P₃Zr₃RuTe₂ (space group P2/c) was studied in ML-r2SCAN, where its optical dielectric constant (imaginary part, 633 nm) equals 14.1.
intermetallic SrCuInTa₂ (space group I4̄m2) was studied in ML-r2SCAN, where its optical dielectric constant (imaginary part, 633 nm) equals 18.1.
intermetallic Sc₃Ga (space group Immm) was studied in ML-r2SCAN, where its optical dielectric constant (imaginary part, 633 nm) equals 18.2.
Ba₉Ca₃Ni₂P₂ (barium calcium nickel phosphide) (space group C2) was studied in ML-r²SCAN+rVV10, where its optical dielectric constant (imaginary part, 633 nm) equals 8.2.
Within ML-r2SCAN, Y₃Hf₆Sc₂MoC₁₂ (space group Imma) is found to have an optical dielectric constant (imaginary part, 633 nm) of 13.8.
Within ML-r2SCAN, SeAu10 (space group Im-3) is found to have an optical dielectric constant (imaginary part, 633 nm) of 15.1.
Ba₃Ti₁₂Pd₂RhAu₆ (space group P1) was studied in ML-r2SCAN, where its optical dielectric constant (imaginary part, 633 nm) equals 18.6.
Within ML-r2SCAN, intermetallic NbHfMo₂ (space group Immm) is found to have an optical dielectric constant (imaginary part, 633 nm) of 22.1.
Within ML-r2SCAN, intermetallic ScZnAl₄ (space group Immm) is found to have an optical dielectric constant (imaginary part, 633 nm) of 36.4.
Sc10SiNi9Ge6 (space group I4mm) was studied in ML-r2SCAN, where its optical dielectric constant (imaginary part, 633 nm) equals 18.8.
Within ML-r²SCAN+rVV10, V2Pd13 (space group Cccm) is found to have an optical dielectric constant (imaginary part, 633 nm) of 31.1.
Within ML-r2SCAN, intermetallic HfGaCo₄ (space group F4̄3m) is found to have an optical dielectric constant (imaginary part, 633 nm) of 26.2.
Within ML-r2SCAN, WCuPd (space group I4mm) is found to have an optical dielectric constant (imaginary part, 633 nm) of 24.2.
SrSiGePd₃ (space group P3̄m1) was studied in ML-r2SCAN, where its optical dielectric constant (imaginary part, 633 nm) equals 11.4.
Ag₃Co₃Se₈ (silver cobalt selenide) (space group R3̄m) was studied in ML-r2SCAN, where its optical dielectric constant (imaginary part, 633 nm) equals 15.0.
intermetallic Mo₂Al₈Ga (space group C2/m) was studied in ML-r2SCAN, where its optical dielectric constant (imaginary part, 633 nm) equals 23.9.